Output of a DFT surrogate (not first-principles results):

Compound & Functional & Remark & Energy of formation [eV/atom] \\
\hline
70SiO$_{2}$-30CaO glass (mol%) & ML-r2SCAN+rVV10 & a learned potential made the glass & -3.1 \\
amorphous Ga45Ti33As22 oxide & ML-r2SCAN+rVV10 & a learned potential made the glass & -2.3 \\
amorphous In77Zn12Sn11 oxide & ML-r2SCAN+rVV10 & a learned potential made the glass & -1.7 \\
20.4P$_{2}$O$_{5}$-34.2WO$_{3}$-34.2TeO$_{2}$-11.2In$_{2}$O$_{3}$ glass (mol%) & ML-r2SCAN+rVV10 & a learned potential made the glass & -2.0 \\
amorphous Y58Si42 oxide & ML-r2SCAN+rVV10 & a learned potential made the glass & -3.5 \\
amorphous Pd41Zr31Hf21Te7 oxide & ML-r2SCAN+rVV10 & a learned potential made the glass & -2.5 \\
72.4Al$_{2}$O$_{3}$-27.6MgO glass (mol%) & ML-r2SCAN+rVV10 & a learned potential made the glass & -3.2 \\
70.1SiO$_{2}$-23.4Li$_{2}$O-6.5B$_{2}$O$_{3}$ glass (mol%) & ML-r2SCAN+rVV10 & a learned potential made the glass & -2.8 \\
As$_{37}$Ge$_{16}$La$_{47}$ glass & ML-r2SCAN+rVV10 & a learned potential made the glass & -1.1 \\
Hf$_{0.82}$Si$_{0.18}$O$_{0.8}$N$_{0.8}$ glass & ML-r2SCAN+rVV10 & a learned potential made the glass & -2.6 \\
amorphous Nb oxynitride with 31% N & ML-r2SCAN+rVV10 & a learned potential made the glass & -2.3 \\
non-crystalline Fe$_{65}$Co$_{17}$Zr$_{8}$Si$_{10}$ & ML-r2SCAN & a learned potential made the glass & 0.0 \\